Rough figures, taken from calculations and perturbed at random

At the approximate HSE06 level, Al on Si's site next to a vacancy of N in β-Si3N4 (space group P63/m) shows a +2/0 level relative to the VBM of 1.32 eV.

According to approximate HSE06, Si in place of one Zr atom beside substitutional Nb on the Zr sublattice in monoclinic ZrO2 (space group P21/c) has a ε(+2/+1) above the valence band maximum of 0.89 eV.

At the approximate HSE06 level, a W atom occupying a Mo site paired with a vacant Mo site in bulk 2H-MoS2 shows a -1/-2 charge-state transition energy above the VBM of 0.26 eV.

According to approximate HSE06, a N_O substitution next to a Si_Ge substitution in rutile GeO2 (remark: N_O–Si_Ge(+4) has rearranged away from the named sites) has a transition level for +4/0 relative to the VBM of 1.09 eV.

At the approximate HSE06 level, a single C atom replacing N in the first coordination shell of substitutional In on the Ga site in wurtzite GaN shows a transition level above valence band (+3/0) of 0.96 eV.

At the approximate HSE06 level, the nearest-neighbour configuration of Mo occupying one In site and the Mg-on-In substitution in bixbyite In2O3 shows a thermodynamic charge transition level (+2/+1) from the valence band of 2.25 eV.

According to approximate HSE06, one As atom in place of a host Si atom paired with Si at an interstitial site at nearest-neighbour distance in diamond cubic Si (space group Fd-3m) has a ε(+3/+1) referenced to the valence band edge of 0.04 eV.

According to approximate HSE06, N on O's site next to Y on Hf's site in HfZrO4 (space group Pc) (an ordered alloy) (remark: the host may rearrange around N_O–Y_Hf(+4); N_O–Y_Hf(+4) may not be converged) has a transition level above valence band (+4/+3) of 1.61 eV.

According to approximate HSE06, the nearest-neighbour configuration of the C_O substitutional defect and the W-on-Hf substitution in monoclinic HfO2 (remark: C_O–W_Hf can rearrange into a lower defect) has a transition level for -1/-2 relative to the VBM of 4.9 eV.

At the approximate HSE06 level, B on the Ga site paired with N replacing an As atom in zinc-blende GaAs (remark: B_Ga–N_As(-2) has rearranged away from the named sites) shows a transition level above valence band (0/-2) of 1.08 eV.

At the approximate HSE06 level, a vacant Ca site paired with a single Ca vacancy at nearest-neighbour distance in CaF2 (space group Fm-3m) (remark: v_Ca–v_Ca(-3) may not be converged; v_Ca–v_Ca(-4) may not be converged) shows a transition level above valence band (-3/-4) of 3.69 eV.

At the approximate HSE06 level, the C_O-Fe_Ga pair in monoclinic Ga2O3 shows a E(+1/0) − E_VBM of 2.6 eV.

At the approximate HSE06 level, the nearest-neighbour configuration of an extra F atom between lattice sites and S occupying one C site in 4H-SiC (space group P63mc) shows a +1/0 charge-state transition energy above the VBM of 3.01 eV.

At the approximate HSE06 level, a single Cl atom replacing O and Zr substituting for Al side by side in α-Al2O3 (remark: Cl_O–Zr_Al(-2) has rearranged away from the named sites; the host may rearrange around Cl_O–Zr_Al(-2); some electrons of Cl_O–Zr_Al(-3) may be the host's own) shows a position of the -2/-3 level above the VBM of 7.47 eV.

According to approximate HSE06, the Li_Zn-Zn_Ga complex in InGaZnO4 (space group P2/m) (an ordered alloy) has a transition level for -1/-2 relative to the VBM of 1.26 eV.

At the approximate HSE06 level, Ga in place of one Al atom next to the Al vacancy in wurtzite AlN (remark: Ga_Al–v_Al can rearrange into a lower defect) shows a 0/-1 level, VBM-referenced of 1.62 eV.

At the approximate HSE06 level, a complex of the Mg vacancy and substitutional Ti on the Mg site at nearest-neighbour separation in rock-salt MgO shows a transition level above valence band (0/-1) of 3.68 eV.

According to approximate HSE06, the Sb_Si-V_Si pair in zinc-blende SiGe (an ordered alloy) (remark: Sb_Si–v_Si(-1) can rearrange into a lower defect; Sb_Si–v_Si(-2) can rearrange into a lower defect; Sb_Si–v_Si can rearrange into a lower defect) has a transition level above valence band (-1/-2) of 0.63 eV.

According to approximate HSE06, a vacant oxygen site next to a V_O vacancy in cubic Y2O3 (space group Ia-3) has a +2/+1 level relative to the VBM of 3.46 eV.

At the approximate HSE06 level, a nearest-neighbor pair of a H_i interstitial and a vacant B site in h-BN (space group P63/mmc) shows a (0/-1) level measured from the valence band maximum of 1.66 eV.

At the approximate HSE06 level, the Si_Sc-Zr_Sc complex in bixbyite Sc2O3 shows a ε(-1/-2) referenced to the valence band edge of 6.3 eV.

According to approximate HSE06, the nearest-neighbour configuration of the Si vacancy and F occupying one O site in Si2N2O (space group Cmc21) (remark: the host may rearrange around F_O–v_Si(0)) has an energy of the 0/-1 transition above the valence band top of 2.51 eV.

According to approximate HSE06, a H_i interstitial in α-quartz SiO2 has a transition level for +1/-1 relative to the VBM of 5.06 eV.

According to approximate HSE06, the O monovacancy as a nearest neighbour of a vacancy left by a missing O atom in litharge-type SnO has a transition level for +2/0 relative to the VBM of 0.5 eV.